Estimates for ideal, clean interfaces

Pnnm Zr2Se(100) on Pnma GdAlO3(100)
functional: ML-predicted r²SCAN+rVV10
remark: this method failed a lab check: work of separation
work of separation (WoS): 1.28 J m⁻²

Fm3̄m Rh₂P(100) on P4/n SrBr₂(001)
functional: ML-predicted r²SCAN+rVV10
remark: this method failed a lab check: work of separation
work of separation (WoS): 0.94 J m⁻²

Fm3̄m Li₃Sb(110) on Fd3̄m Si(100)
functional: ML-predicted r²SCAN+rVV10
work of separation (WoS): 1.4 J m⁻²

P4̄3m Cu₃TaTe₄(100) on P6₃/mmc WSe₂(0001)
functional: ML-predicted r²SCAN+rVV10
work of separation (WoS): 0.41 J m⁻²

P63/mmc Er(0001) on Cmcm TiSi2(010)
functional: ML-predicted r²SCAN+rVV10
work of separation (WoS): 3.68 J m⁻²

Fm3̄m Pb(100) on Cmce Bi₂TeO₆(010)
functional: ML-predicted r²SCAN+rVV10
remark: this method failed a lab check: work of separation
work of separation (WoS): 0.95 J m⁻²

Cmcm Hf₃AlN(010) on Pm3̄m ZrRu(110)
functional: ML-predicted r²SCAN+rVV10
work of separation (WoS): 4.74 J m⁻²

Im3̄m W(100) on P6₃/mmc Er(0001)
functional: ML-predicted r²SCAN+rVV10
work of separation (WoS): 4.05 J m⁻²